Machine-learning estimates, not calculations

With surrogate r2SCAN+rVV10, we obtain for RbIO₃ (112̄0)/Ca₂Sn (100) a work of separation of 1.3 J/m^2. Calculations on MoP (101̄1)/Cu (110) with surrogate r2SCAN+rVV10 yield a work of separation of 3.1 J/m^2. With surrogate r2SCAN+rVV10, we obtain for Ru (101̄0)/InGaO₃ (0001) (remark: this method failed a lab check: work of separation) a work of separation of 1.8 J/m^2. Calculations on P-6m2 ZrTe(10-11) on P3221 SiO2(10-10) with surrogate r2SCAN+rVV10 (remark: this method failed a lab check: work of separation) yield a work of separation of 2.8 J/m^2. Calculations on TaSi₂ (0001)/LaRh (010) with surrogate r2SCAN+rVV10 yield a work of separation of 2.7 J/m^2. With surrogate r2SCAN+rVV10, we obtain for TaP (103)/δ-NbN (100) a work of separation of 1.9 J/m^2. With surrogate r2SCAN+rVV10, we obtain for Nb₅Se₄ (110)/Hf₂N₂S (011̄1) (remark: this method failed a lab check: work of separation) a work of separation of 1.5 J/m^2. With surrogate r2SCAN+rVV10, we obtain for LaZn₅ (0001)/SnSe (100) (Pnma) (remark: this method failed a lab check: work of separation) a work of separation of 1 J/m^2. With surrogate r2SCAN+rVV10, we obtain for GaAs (100)/perovskite CaSnO₃ (010) a work of separation of 1.6 J/m^2. Calculations on Ce(111) on MgF2(101) (rutile structure) with surrogate r2SCAN+rVV10 (remark: this method failed a lab check: a work of adhesion's change between two substrates) yield a work of separation of 0.8 J/m^2. With surrogate r2SCAN+rVV10, we obtain for TiN (100)/RbO (001) (remark: this method failed a lab check: work of separation) a work of separation of 0.3 J/m^2. Calculations on BaCu₂O₂ (001)/orthorhombic SrZrO₃ (010) with surrogate r2SCAN+rVV10 yield a work of separation of 2.4 J/m^2. With surrogate r2SCAN+rVV10, we obtain for P4/mbm Hf3Si2(110) on Pmn21 WTe2(001) a work of separation of 1.8 J/m^2. Calculations on P63/mmc WSe2(0001) on F-43m InP(111)A with surrogate r2SCAN+rVV10 yield a work of separation of 0.3 J/m^2. Calculations on PdTe₂ (0001)/CuAu (001) with surrogate r2SCAN+rVV10 yield a work of separation of 2 J/m^2. With surrogate r2SCAN+rVV10, we obtain for Ti₃Al (101̄0)/MoC (101̄0) a work of separation of 5.4 J/m^2. With surrogate r2SCAN+rVV10, we obtain for TaSb₂ (201̄)/Pm (0001) a work of separation of 2.4 J/m^2. With surrogate r2SCAN+rVV10, we obtain for ε-GaSe (0001)/SrZnO₂ (100) a work of separation of 0.3 J/m^2. With surrogate r2SCAN+rVV10, we obtain for Lu₂Si₂O₇ (110)/Gd₃BiO₃ (201̄) a work of separation of 1.4 J/m^2. With surrogate r2SCAN+rVV10, we obtain for Be (0001) on a tetragonal zirconia-type HfO₂ (001) substrate (remark: this method failed a lab check: a work of adhesion's change between two substrates) a work of separation of 0.9 J/m^2. Calculations on Nb₂GaC (0001)/Cs₂S (100) with surrogate r2SCAN+rVV10 (remark: this method failed a lab check: work of separation) yield a work of separation of 0.7 J/m^2. With surrogate r2SCAN+rVV10, we obtain for Pd₇Se₄ (110)/KLaTe₂ (101̄4) (remark: this method failed a lab check: work of separation) a work of separation of 1.1 J/m^2. With surrogate r2SCAN+rVV10, we obtain for SrRuO₃ (010)/ThTe (100) a work of separation of 6.4 J/m^2. Calculations on Ti₃AlN (110)/MgSiAs₂ (101) with surrogate r2SCAN+rVV10 (remark: this method failed a lab check: work of separation) yield a work of separation of 3 J/m^2. Calculations on Ag (001) on a MoSi₂ (110) substrate with surrogate r2SCAN+rVV10 (remark: this method has passed no lab check, and failed one on pairs that react) yield a work of separation of 2.2 J/m^2. Calculations on Ag (001) on a Ca-terminated CaZrO₃ (010) substrate with surrogate r2SCAN+rVV10 (remark: this method failed a lab check: a work of adhesion's change between two substrates) yield a work of separation of 0.8 J/m^2. With surrogate r2SCAN+rVV10, we obtain for SrMg (110)/Sc₃InN (100) a work of separation of 1.4 J/m^2. Calculations on CuAu (101)/CuMnAs (100) with surrogate r2SCAN+rVV10 yield a work of separation of 2.3 J/m^2. Calculations on BaPbO₃ (100)/TiPtSn (110) with surrogate r2SCAN+rVV10 yield a work of separation of 3.9 J/m^2. Calculations on BaPd (010)/PtGe₂ (010) with surrogate r2SCAN+rVV10 yield a work of separation of 1.6 J/m^2. Calculations on P63/mmc Sr(10-11) on R-3m LiRhO2(10-14) with surrogate r2SCAN+rVV10 (remark: this method failed a lab check: work of separation) yield a work of separation of 2.3 J/m^2. Calculations on InGaSb₂ (100) [zincblende (110)]/ZnF₂ (110) with surrogate r2SCAN+rVV10 yield a work of separation of 0.4 J/m^2.